At the ML-DFT (r2SCAN) level, the (001) surface plane of Au1 N1 Zn3 [Pnma, #62] shows a workfunction of 4.19 eV.
According to ML-DFT (r2SCAN), the (0001) surface plane of As3 Ge3 Ti10 [P-62m, #189] has a workfunction of 3.35 eV.